# Machine-learning estimates for materials that may not exist

We ran ML-r2SCAN on the (112) surface of Mg14RaZnO16 in Pmmm (from the bulk band edges) and found that its E_vac − E_CBM is 0.68 eV. When the (010) surface of Cs4OF2 in Pbam (from the bulk band edges) is calculated with ML-r²SCAN+rVV10, the E_vac − E_CBM is -0.06 eV. When the (11-20) surface of MgHfN2 in P3m1 (from the bulk band edges) is calculated with ML-r2SCAN, the E_vac − E_CBM is 1.70 eV. We ran ML-HSE06 on the (100) surface of ScAl2In2GaO9 in C2 (from the bulk band edges) and found that its E_vac − E_CBM is 3.43 eV. When the (001) surface of MgAu2GeS4 in C2221 (from the bulk band edges) is calculated with ML-HSE06, the E_vac − E_CBM is 4.09 eV. We ran ML-HSE06 on a (110)-oriented strontium thioaluminate surface in Fd-3m, No. 227 (from the bulk band edges) and found that its E_vac − E_CBM is 2.64 eV. When the (001) surface of CuPS3F in P-1 (from the bulk band edges) is calculated with ML-HSE06, the E_vac − E_CBM is 4.93 eV. We ran ML-r2SCAN on a (211)-oriented Ce1 O6 Pt1 Sr2 surface in Fm-3m, No. 225 (from the bulk band edges) and found that its E_vac − E_CBM is 3.12 eV.